A fitted model's guesses for materials that may not exist:

ML-r2SCAN+rVV10 run on Fm-3m NaCl(100) on R-3m PtCoO2(11-20) (remark: this method failed a lab check) finished: work of separation = 0.7 J/m²
an ML model of a dielectric-dependent hybrid with spin–orbit coupling run on β-(AlxGa1−x)2O3 (x = 0.75)/β-AlInxGa1−xO3 (x = 0.25) heterojunction, coherently strained to (−201)-oriented β-Al0.5Ga1.5O3 (remark: this method failed a lab check) finished: electron barrier from the first layer into the second = -0.6 eV
ML-r2SCAN+rVV10 run on cubic Laves phase NdMg2(111) on Sn2As2O5(0001) (P-3m1) (remark: this method failed a lab check) finished: work of separation = 1.7 J/m²
ML-HSE06 run on tetragonal europium oxybromide in P4/nmm finished: predicted band gap = 2.2 eV